Estimates, from a fitted model

# ML-estimated band gap [eV]
SrLuCu0.5Ag0.5Se3 | 2.03
HgSe0.29S0.71 | 0.70
Er0.0294Ce0.9506NiO3 | 1.98
KO4SnY | 4.57
CaO4ScY [Pnma] | 5.66
RbSnI0.5Br2.5 | 1.95
CdHgS4Ti | 1.75
MgSiAg2Se4 | 2.50
K0.06Tl0.94I | 2.69
K2Se8Sn3Zn | 1.99
Bi0.52Sb1.48Se2.73S0.27 [Pnma] | 1.01
Lu0.2Yb0.8PrSe3 | 1.29
Cd3Fe6Hg4S16 | 1.21
Ge2As1.98Sb0.02Te2Se3 | 0.94
Na0.3K0.7Ag2PSe4 | 2.19
Cd1.8K0.2As3I [C2/c] | 1.43
Co2Te4Ti | 0.10
K0.2Na1.8Te | 2.47
LaMg2GaTe5 | 1.16
Cs4Hf3O14 | 4.78
Cd0.03Tb3Mg0.47Te7Sn [P6_3] | 0.72
HgRbSe3Sm | 2.34
BrGdMg6O7 | 5.87
Cl9I4Ni3Rb3Zr | 2.18
Te4SeN3F5 | 2.56
K2MoNO8Sm [Ibca] | 3.38
Ba0.75Eu2.25In2P4 | 0.58
AgAlSnTe4 | 0.95
KCsZn0.3Mg0.7Se2 | 3.22
Mg3N4W [Pmn2_1] | 3.57
La2Ge3.6Al0.5O3.5N2.4 | 2.45
O0.5Cs0.5Au | 2.30